Surrogate-model predictions

1. 4H-SiC, nearest-neighbor pair of a Zn_Si substitution and substitutional antimony on the silicon sublattice: estimated HSE06 complex binding energy, Sb_Si(+1) + Zn_Si(-1) → Sb_Si–Zn_Si(0) 0.5 eV
2. o-HfO2 (space group Pca21), nearest-neighbour pair of P on the O sublattice and Zr at a site normally held by Hf: ML-predicted HSE06 energy released by the reaction P_O(-1) + Zr_Hf(0) → P_O–Zr_Hf(-1) 0.05 eV